Surrogate-model predictions

Calculations on TbHg (110) (Pm-3m)/AlInAs2 (112) (P-4m2) [zincblende (110)] with ML-predicted r²SCAN+rVV10 (remark: this method failed a lab check: work of separation) yield a work of separation W_sep of 1.6 J/m2.
With ML-predicted r²SCAN+rVV10, we obtain for Mo2N (100) (I4_1/amd)/W (110) (Im-3m) a work of separation W_sep of 4.47 J/m2.
Calculations on AlAs (110) (F-43m)/InGaAs2 (100) (P-4m2) [zincblende (110)] with ML-predicted r²SCAN+rVV10 yield a work of separation W_sep of 1.68 J/m2.
With ML-predicted r²SCAN+rVV10, we obtain for Pb (111) (Fm-3m)/Sr2NI (0001) (R-3m) (remark: this method failed a lab check: work of separation) a work of separation W_sep of 0.23 J/m2.